Rough figures, taken from calculations and perturbed at random.

The approximate r²SCAN number for the lowest energy found relative to the nearest pair (charge +1, 3.74 Å apart) of C on Ga's site next to P on N's site in wurtzite GaN (P63mc) (remark: C_Ga–P_N(+1) can rearrange into a lower defect; C_Ga–P_N can rearrange into a lower defect) is about 1.60 eV.
For a system consisting of O on C's site next to S on C's site in 4H-SiC (P63mc), the approximate HSE binding energy (positive if they attract) (between neutral defects) is about 1.04 eV.
With exchange and correlation described by approximate HSE, the migration barrier (in all three dimensions) for B_i migration in zinc-blende CdTe (q = +1) is about 1.21 eV.
The predicted shift of the band offsets (In0.25Ga0.75As less GaAs) for In0.25Ga0.75As on (001) GaAs with Sb substitution for As at the interface (1.56×10¹⁴ per cm²), using approximate r²SCAN, is about -0.02 eV.
If approximate PBE0 is used for a nearest-neighbor Mg_Si–Ga_Si pair in quartz (SiO2) (P3221, No. 154) (remark: the host may rearrange around Mg_Si(0)), the resulting binding energy (positive if they attract) (Ga_Si(0) + Mg_Si(0) → Ga_Si–Mg_Si(0)) is 2.42 eV.
With approximate PBE0, the transition level above valence band (+2/+1) for a nearest-neighbor Mg_Hf–C_O pair in m-HfO2 is about 3.9 eV.
The entry for a nearest-neighbor Ti_Hf–F_O pair in zircon-type HfSiO4 records the approximate HSE binding energy (positive if they attract) (between neutral defects) as about 3.7 eV.
With exchange and correlation described by approximate HSE, the binding energy (positive if they attract) (Fermi level at the conduction band's bottom) for a nearest-neighbor P_Ge–Ga_Ge pair in diamond-cubic Ge (Fd-3m, No. 227) is 1.29 eV.
The entry for a nearest-neighbor Ta_Hf–Sr_Hf pair in polar orthorhombic HfO2 (Pca21, No. 29) (remark: some electrons of Sr_Hf–Ta_Hf(-4) may be the host's own) records the approximate HSE metastable transition level above valence band (-3/-4) as about 4.9 eV.
The approximate r²SCAN functional places the segregation energy (from the interior of GaN) for In0.25Ga0.75N on (0001) GaN with Sb substitution for N at the interface (0.71×10¹⁴ per cm²) at about -0.81 eV.
Note that the approximate HSE migration barrier (in all three dimensions) for Be_i migration in zinc-blende ZnTe (q = +2) is 0.73 eV.
Within the approximate HSE approximation, the energy relative to the main interface site (as an interstitial, in the interior of Si0.5Ge0.5) for H as an interstitial at the interface of Si0.5Ge0.5 on Si(001) (1.69×10¹⁴ per cm²) (remark: the alloy is an ordered stand-in) takes the value 0.08 eV.
Entry for a nearest-neighbor N_O–Ge_Al pair in α-Al2O3: approximate HSE binding energy (positive if they attract) (between neutral defects) = 4.47 eV.
